## Cu2MgSnTe4 [I-42m], Sb on Sn's site
ML-r2SCAN+rVV10 with HSE06 band edges results
remark: further charges may be stable
transition level above valence band (0/-1): 0.82 eV

## Sr$_7$CoRh$_8$Te$_8$O$_{48}$ [#1]
ML-r²SCAN results
estimated band gap: 0.24 eV

## CuZn(110) on B-ended W2B(001) (CuAl2 structure)
ML-r2SCAN+rVV10 results
remark: this method failed a lab check
work of separation: 3.15 J/m²

## amorphous SiO$_2$/HfO$_2$ with a mixed-oxide dipole layer (75% V, 25% Ba)
ML-r²SCAN results
remark: a learned potential made the glass; this method failed a lab check; the HfO2 is largely crystalline
threshold shift: -0.594 V

## Fm-3m Co2MnSi(110) on Cmc21 Ca3Ti2O7(100)
ML-r2SCAN+rVV10 with HSE06 band edges results
remark: this method failed a lab check
electron barrier: 0.73 eV

## R-3 CaSnF6(01-12) on P63/mmc Ru(0001)
ML-r2SCAN+rVV10 results
remark: this method failed a lab check
work of separation: 0.96 J/m²

## amorphous Zn$_{30.4}$Sn$_{5.8}$W$_{5.4}$O$_{58.3}$
ML-r2SCAN+rVV10 results
remark: a learned potential made the glass
formation energy: -1.75 eV/atom

## gallium nitride channel with an a-Y$_2$Zr$_2$O$_7$ dielectric
ML-r2SCAN with hybrid band edges results
remark: a learned potential made the glass; this method failed a lab check
electron barrier: 1.46 eV

## zinc zirconium sulfide Zn$_3$ZrS$_5$ [#157], (0001) face, from the bulk band edges
ML-r2SCAN+rVV10 results
ionization energy: 6.04 eV

## ThGa$_7$W$_9$C$_3$N [#139]
ML-r²SCAN results
plasma frequency: 2.94 eV

## Ba$_3$(OH)$_9$·H$_2$O [#146]
ML-r2SCAN+U+rVV10 results
bulk modulus: 42.1 GPa

## Sc-Fe-Al compound Sc$_4$FeAl$_3$ [#229]
ML-r²SCAN results
formation energy: -0.34 eV/atom

## Tl2Ag2HfTe4 [P42/mcm], (102) surface, from the bulk band edges
ML-r2SCAN+rVV10 results
ionization energy: 4.86 eV

## Os(0001) on Bi2O3(−101) (bismite structure)
ML-r2SCAN+rVV10 results
remark: this method failed a lab check
work of separation: 1.33 J/m²

## Fe-Ag-Bi-Pt compound Fe$_2$Ag$_{28}$BiPt [#38]
ML-r²SCAN results
formation energy: 0.08 eV/atom

## Hg$_{0.6875}$Zn$_{0.1875}$Cd$_{0.125}$Te/CdTe$_{0.875}$S$_{0.125}$ heterojunction, coherently strained to (001)-oriented CdTe
ML-HSE06 + spin-orbit coupling results
remark: this method failed a lab check
electron barrier from the first layer into the second: 0.61 eV

## CuK2HCl6 [No. 14]
ML-r2SCAN+rVV10 results
estimated band gap: 1.02 eV

## β-Al1.5Ga0.5O3/β-In0.25Ga1.75O3 on β-In0.5Ga1.5O3(001)
an ML model of a dielectric-dependent hybrid + spin-orbit coupling results
remark: this method failed a lab check
electron barrier from the first layer into the second: -1.26 eV

## amorphous Ge$_{21.3}$Ti$_{7.7}$Si$_{4.3}$O$_{66.7}$
ML-r2SCAN with HSE06's shift results
remark: a learned potential made the glass; this method failed a lab check
estimated Tauc gap: 4.91 eV

## Na5Mg6AgAs6 [P-1]
ML-r2SCAN+rVV10 results
mean electron effective mass: 0.172 m_e

## tin scandium telluride SnSc$_2$Te$_4$ [#166], (10$\bar{1}$4) face, from the bulk band edges
ML-HSE06 results
ionization energy: 4.82 eV

## strontium magnesium sulfide SrMg$_4$S [#51], (100) face
ML-r²SCAN results
surface energy: 0.63 J/m2

## amorphous Al58Si34Ca8 oxide
ML-r²SCAN results
remark: a learned potential made the glass
static dielectric constant: 6.95

## Ga$_4$Co$_2$CuGe$_2$Rh$_3$N$_3$ [#123]
ML-r²SCAN results
shear modulus: 66 GPa